Machine-learning estimates, not calculations

Within ML-estimated r²SCAN+rVV10, HoMg(100) deposited on Ti3SiC2(0001) is found to have a work of separation per unit area of 3.54 J/m².
Within ML-estimated r²SCAN+rVV10, I-42d SiO2(001) on Fdd2 Ag2O3(010) is found to have a work of separation per unit area of 1.98 J/m².